Approximate values: calculated results with some random noise added.

Here the conduction band step from Si0.25Ge0.75 to Ge for the interface of Ge on Si0.25Ge0.75(001) (remark: the alloy is an ordered stand-in) is given by approximate HSE as about 0.1 eV.
This section concerns the AlN/Ga0.125Al0.875N heterojunction, pseudomorphic on AlN(10−10) (remark: this method failed a lab check: barrier for holes), whose valence band step from Al0.875Ga0.125N to AlN in approximate HSE06 + SOC is -0.1 eV.
For the hexagonal MoSe2(0001)/tetragonal AlInP2(112) [zincblende (110)] interface, the valence band step from AlInP2 to MoSe2 at the approximate r2SCAN+rVV10 with HSE06 band edges level of theory is about 0.82 eV.
If you need the pairing energy for neutral defects (positive = bound) for the Y-F pair (Y_{Zr}–F_{O}) in monoclinic ZrO2, approximate HSE gives about 4.55 eV.
For substitutional P on the Si site in β-Si3N4 (#176), the approximate r²SCAN charge-state transition level (-1/+1) referenced to the VBM is 3.40 eV.
For I-43d Bi4Ge3O12(110) on Cmc21 Y3GaO6(110), the conduction band step from Y3GaO6 to Bi4Ge3O12 expected from approximate r2SCAN+rVV10 with HSE06 band edges is -0.81 eV.
